Estimates, from a fitted model

Table. ML-estimated average atomic volume [Å³].
SrCdO2: 14.75
monoclinic K2Hg3I8 (Cm, no. 8): 42.0
CeB4W: 10.98
Cd0.96Tl0.04Te: 33.5
K0.6Ag0.4GaSe2: 27.0
Li0.4H0.6YbPb: 22.1
Ba7Si39: 20.3
Be0.92Mn0.08S: 15.21